ML-r²SCAN gives YMnCoSi2 (space group I-4m2) a predicted band gap of 0.0 eV.
ML-r2SCAN+rVV10 with HSE06 band edges gives tetragonal BiOCl(001)/tetragonal Cu2CdSnS4(001) a valence offset (film less substrate) of -2.9 eV.
ML-r2SCAN with HSE06's shift predicts that amorphous Ir63Ti37 oxide (remark: a learned potential made the glass; this method failed a lab check) has a predicted Tauc gap of 3.6 eV.
ML-r2SCAN with HSE06 band edges gives the Si(110)–Sc3RuC4 interface, with F segregation (remark: this method failed a lab check) an electron barrier of 0.4 eV.
ML-r²SCAN gives the InP(100)–TaV2 interface an interface energy of -0.4 J/m².
ML-r²SCAN predicts that the amorphous SiO2–crystalline Ti3HfC4 interface (remark: a learned potential made the glass) has a unrelaxed work of separation of 0.9 J/m².
ML-r2SCAN+rVV10 gives VCoIn2S4 (space group Fddd, no. 70) an electron effective mass of 3 electron masses.
ML-HSE06 gives Mn8TlLa3O20 (space group Pm, no. 6) a predicted band gap of 2.3 eV.
ML-r2SCAN with HSE06 band edges predicts that C on P's site in CaIn2P2 (space group P63/mmc) (in the growth that favours it most) (remark: further charges may be stable) has a formation energy with Fermi level in mid gap of 1.5 eV.
ML-r²SCAN predicts that a neutral Si vacancy in Sc6Si4B9 (space group P3m1) (Si-rich) has a formation energy of 1.3 eV.
ML-r2SCAN on a learned potential's paths predicts that Pt diffusing interstitially in Pt45Ir9Co6La5 (space group Pm, no. 6) (path: the easiest) has a migration barrier of 0.9 eV.
ML-RPBE predicts that Zr2NiS4 (311) (space group Fd-3m, no. 227) has an adsorption energy of CH3 by RPBE of 0.6 eV.